Machine-learning estimates, not calculations

ML-r²SCAN+rVV10 run on LiPb (11-20)/Ni3B (010) stack finished: work of separation (WoS) = 2.59 J/m^2
ML-r²SCAN+rVV10 run on Cmmm BiTi8O7(010) on Pnnm CuSe2(001) finished: work of separation (WoS) = 1.53 J/m^2
ML-r²SCAN+rVV10 run on P63/mmc Mg(10-10) on Pm-3m TiIr3(111) finished: work of separation (WoS) = 3.1 J/m^2
ML-r²SCAN+rVV10 run on Sb2S3 (100)/SiS2 (010) stack finished: work of separation (WoS) = 0.16 J/m^2
ML-r²SCAN+rVV10 run on Rb2Se (111)/PtF4 (100) stack finished: work of separation (WoS) = 1.87 J/m^2
ML-r²SCAN+rVV10 run on HoTe (100)/KSnAs (10-10) stack (remark: this method failed a lab check: work of separation) finished: work of separation (WoS) = 0.76 J/m^2
ML-r²SCAN+rVV10 run on Ga (100)/Li3As (10-10) stack (remark: this method failed a lab check: work of separation) finished: work of separation (WoS) = 0.94 J/m^2
ML-r²SCAN+rVV10 run on Zn (0001)/TbHg (100) stack finished: work of separation (WoS) = 2.1 J/m^2
ML-r²SCAN+rVV10 run on Fm-3m Ag(100) on P4/mmm PdHg(110) finished: work of separation (WoS) = 2.04 J/m^2
ML-r²SCAN+rVV10 run on Ti (0001)/YTaO4 (010) stack (remark: this method failed a lab check: work of separation) finished: work of separation (WoS) = 2.4 J/m^2
ML-r²SCAN+rVV10 run on LaBi (100)/BaSi2O5 (100) stack (remark: this method failed a lab check: work of separation) finished: work of separation (WoS) = 0.63 J/m^2
ML-r²SCAN+rVV10 run on P63/mmc AlTi4N3(0001) on Pmc21 AlGaN2(100) [wurtzite (11-20)] (remark: this method failed a lab check: work of separation) finished: work of separation (WoS) = 3.59 J/m^2
ML-r²SCAN+rVV10 run on Pt3Si (10-1)/Zr3Te (110) stack finished: work of separation (WoS) = 5.23 J/m^2
ML-r²SCAN+rVV10 run on Fm-3m Pb(100) on P6/mmm YSi2(10-11) finished: work of separation (WoS) = 0.96 J/m^2
ML-r²SCAN+rVV10 run on ZnF2 (110) with a Sc (0001) overlayer (remark: this method failed a lab check: a work of adhesion's change between two substrates) finished: interfacial cleavage energy = 3.04 J/m^2
ML-r²SCAN+rVV10 run on Ta5B6 (010)/TlAlF4 (001) stack (remark: this method failed a lab check: work of separation) finished: work of separation (WoS) = 0.44 J/m^2